Surrogate-model predictions

Task: estimate the ML-DFT-r2SCAN result for Y_i diffusion in fluorite-type calcium fluoride (No. 225) (singly positive).
Answer: migration barrier 1.73 eV